{"compound": "PdPtFeZn", "space_group": "F4̄3m", "method": "ML-DFT-r2SCAN", "ħω_p [eV]": 6.1}
{"compound": "Amm2 BaTiO3(010) on P21/m TiS3(001)", "method": "ML-r2SCAN+rVV10 with HSE06 band edges", "valence band offset (BaTiO₃ relative to TiS₃) [eV]": -1.1}
{"compound": "In₀.₃₁₂₅Ga₀.₆₈₇₅As₀.₄₃₇₅Sb₀.₅₆₂₅/Al₀.₃₇₅In₀.₆₂₅As on GaSb(001)", "method": "ML-HSE06 + spin-orbit coupling", "remark": "this method failed a lab check", "valence band offset (In₀.₃₁₂₅Ga₀.₆₈₇₅As₀.₄₃₇₅Sb₀.₅₆₂₅ relative to In₀.₆₂₅Al₀.₃₇₅As) [eV]": 0.5}
{"compound": "IrCd₇Zn₈Ga₁₆Sb₃₂", "space_group": "P4̄", "method": "ML-r2SCAN+rVV10", "G [GPa]": 24}
{"compound": "MgCdAl₄Se₈", "space_group": "P4̄", "method": "ML-r2SCANh", "static dielectric constant κ": 8}
{"compound": "melt-quenched amorphous silicon aluminum lanthanum magnesium oxide (Al/(Si+Al+La+Mg) = 0.13, La/(Si+Al+La+Mg) = 0.06, Mg/(Si+Al+La+Mg) = 0.05)", "method": "ML-DFT-r2SCAN", "remark": "a learned potential made the glass", "predicted energy gap including band tails [eV]": 4.5}
{"compound": "Ru₃Co", "space_group": "P4/mmm", "method": "ML-DFT-r2SCAN", "ħω_p [eV]": 6.2}
{"compound": "Cu", "system": "magnesium dissolved at low concentration", "method": "ML-DFT-r2SCAN", "ΔH_sol (elemental solute reference) [eV]": 0.1}
{"compound": "Al-terminated Nb₂AlC (0001) with a Ca (111) overlayer", "method": "ML-r2SCAN+rVV10", "remark": "this method failed a lab check", "ideal work of separation [J m-2]": 1.9}
{"compound": "C", "space_group": "P6₃/mmc", "system": "silver dissolved at low concentration", "method": "ML-r2SCAN+rVV10", "ΔH_sol (elemental solute reference) [eV]": 7.6}
{"compound": "Ti3SiC2 on c-BN(110)", "method": "ML-DFT-r2SCAN", "areal energy density of the interface [J m-2]": 1.0}
{"compound": "MoTe2", "space_group": "P-6m2", "system": "interstitial H, in the growth that favours it most", "method": "ML-r2SCAN+rVV10 with HSE06 band edges", "remark": "further charges may be stable", "defect formation energy with EF halfway between the VBM and CBM [eV]": 1.2}
{"compound": "Be2GeSiN4", "space_group": "C2221", "system": "interstitial Si", "method": "ML-r2SCAN with HSE06 band edges", "remark": "further charges may be stable", "(0/+) thermodynamic transition level above the valence band edge [eV]": 3.6}
{"compound": "NbSi₂–diamond (110) interface", "method": "ML-r2SCAN with HSE06 band edges", "remark": "this method failed a lab check", "electron injection barrier [eV]": 4.3}
{"compound": "NaSc₇Tl₇InTe₁₆", "space_group": "R3̄m", "method": "ML-DFT-r2SCAN", "B0 [GPa]": 37}
{"compound": "Y₂Pd₂O₇", "space_group": "Fd3̄m", "method": "ML-r2SCAN+U", "mh [m0]": 2.3}
{"compound": "RhPd₃", "space_group": "Pm3̄m", "system": "interstitial palladium diffusion, path: the easiest", "method": "ML-r2SCAN on a learned potential's paths", "activation energy for migration [eV]": 0.3}
{"compound": "Ti", "space_group": "Pm-3n", "system": "dilute Cu solute", "method": "ML-DFT-r2SCAN", "ΔH_sol (elemental solute reference) [eV]": 0.1}
{"compound": "Mg2Al7Ag3Ge3Se20", "space_group": "P-1", "method": "ML-r2SCAN+rVV10", "G [GPa]": 16}
{"compound": "NaSc₅N₅", "space_group": "P4/mmm", "method": "ML-DFT-r2SCAN", "B0 [GPa]": 140}
{"compound": "Zn2Al2Se5", "space_group": "C2", "system": "(021) surface, from the bulk band edges", "method": "ML-DFT-HSE06", "IP [eV]": 6.7}
{"compound": "C₁₁H₁₃ClMo₂O", "space_group": "Cmcm", "method": "ML-r2SCAN+rVV10", "electron effective mass [m0]": 5}
{"compound": "melt-quenched amorphous tantalum lanthanum oxide (La/(Ta+La) = 0.18)", "method": "ML-DFT-r2SCAN", "remark": "a learned potential made the glass", "εs": 20}
{"compound": "LuHfTiRu₃", "space_group": "P2", "method": "ML-DFT-r2SCAN", "B0 [GPa]": 188}
{"compound": "bilayer Ti2AsTe2", "method": "ML-r2SCAN+rVV10", "remark": "this method failed a lab check", "W_sep [J m-2]": 0.37}
{"compound": "CaIrF₅", "space_group": "Cmc2₁", "method": "ML-DFT-r2SCAN", "mh [m0]": 9}
{"compound": "FrPt₂Te₃", "space_group": "R3̄m", "method": "ML-r2SCAN+rVV10", "mh [m0]": 0.9}
{"compound": "Hf2Ni on H-terminated diamond(001)", "method": "ML-r2SCAN with HSE06 band edges", "remark": "this method failed a lab check", "electron injection barrier [eV]": 4.5}
{"compound": "SrAl2Si2C4", "space_group": "P4/m", "method": "ML-DFT-PBEsol", "E_f [eV per atom]": -0.2}
{"compound": "β-AlIn0.5Ga0.5O3/β-Al0.75Ga1.25O3 on β-Ga2O3(010)", "method": "an ML model of a dielectric-dependent hybrid + spin-orbit coupling", "remark": "this method failed a lab check", "conduction band offset (β-Al₀.₇₅Ga₁.₂₅O₃ relative to β-AlIn₀.₅Ga₀.₅O₃) [eV]": 0.7}
{"compound": "melt-quenched amorphous Si–Te–Se (28 at.% Si, 54 at.% Te and 18 at.% Se)", "method": "ML-r2SCAN+rVV10", "remark": "a learned potential made the glass", "ρ [g/cm3]": 4.3}
{"compound": "ZnBe deposited on amorphous ZrO₂", "method": "ML-DFT-r2SCAN", "remark": "a learned potential made the glass; this method failed a lab check", "EWF [eV]": 3.7}